Surrogate-model predictions

θ-Al2O3, Li–Be defect pair (Li_i–Be_i)
functional: ML-predicted hybrid DFT (HSE06)
E_b (Be_i^+2 + Li_i^+1 → (Be_i-Li_i)^+3, > 0 is attractive): -0.89 eV

m-HfO2, Si–Ca defect pair (SiO–CaHf)
functional: ML-predicted hybrid DFT (HSE06)
E_b (Ca_Hf^-2 + Si_O^0 → (Ca_Hf-Si_O)^-2, > 0 is attractive): 0.53 eV